Estimated by a model fitted to DFT

According to ML-r2SCAN+rVV10, a film of AgInSe2(101) on Ar(111) has a work of separation per unit area of 0.15 J/m2.
According to ML-r2SCAN+rVV10, a film of PbClF(001) on InGaAs2(001) [zincblende (100)] has a work of separation per unit area of 0.54 J/m2.
At the ML-r2SCAN+rVV10 level, a film of Rb2TeCl6(110) on cubic GeTe(110) shows a work of separation per unit area of 0.31 J/m2.
At the ML-r2SCAN+rVV10 level, a film of CaZn2P2(0001) on InSe(0001) (P63/mmc) shows a work of separation per unit area of 0.45 J/m2.